1. Sr3In3Zn8 (Immm): ML-r²SCAN formation enthalpy -0.28 eV/atom
2. Ti2SnN (R3m): ML-r²SCAN intraband plasma frequency 4.85 eV
3. Mn2Ni4Au2C (I4/mmm, tetragonal): ML-r²SCAN intraband plasma frequency 3.48 eV
4. P6222 NbGe2(0001) on C2/m Lu2Si2O7(110): ML-r²SCAN+rVV10 with HSE06 band edges (remark: this method failed a lab check) barrier height Φ_Bn 2.24 eV
5. terbium(III) sulfide (Tb2S3) (Pnma, orthorhombic): ML-r²SCAN average electron effective mass 0.44 mₑ
6. film of orthorhombic niobium monoboride (010) on tetragonal silver indium sulfide (110), lattice match 2: ML-r²SCAN+rVV10 (remark: this method failed a lab check) work of separation per unit area 2.96 J m-2
7. Ti13Ga4Ni2Rh2 (Cmcm): ML-r²SCAN bulk resistivity at room temperature 136 μΩ cm
8. BaCuHoTe2Se (Cmcm), Mg on Cu's site: ML-r²SCAN+rVV10 with HSE06 band edges (remark: further charges may be stable; 4f levels left out) ε(+/0) − E_v 1.25 eV
9. Zn18Ga3Al20As19S20 (Cm): ML-r²SCAN (remark: without LO-TO splitting) maximum zone-center phonon frequency (no LO-TO splitting) 443 cm^-1
10. strontium pyroantimonate (Sr2Sb2O7) (Imma, orthorhombic), oxygen vacancy (Vac_O) diffusion, ion charge: -2, path: the easiest: ML-HSE06 on a learned potential's paths migration energy barrier 0.86 eV
11. melt-quenched amorphous Si0.93Al0.07O1.61N0.24: ML-r²SCAN+rVV10 (remark: a learned potential made the glass) material density 2.38 g cm⁻³
12. Sn7TiO16 (P1, triclinic), interstitial hydrogen (H_i): an ML model of the study of a defect (r²SCAN, against HSE06's band edges) (remark: further charges may be stable) defect formation energy E_f (E_F at midgap, most favorable chemical potentials) -0.63 eV
13. Si3C2S2 (P42/nmc): ML-HSE ε_∞ 6.01
14. NdAlCrN4 (P2_1/m, monoclinic): ML-r²SCAN average electron effective mass 1.86 mₑ
15. Ba7Ca6Sr16Au18Te13 (P4/mmm): ML-GGA-PBEsol estimated bandgap energy 0.00 eV
16. LiScU2O4Cl8 (P-1, triclinic): ML-HSE ε_∞ 3.09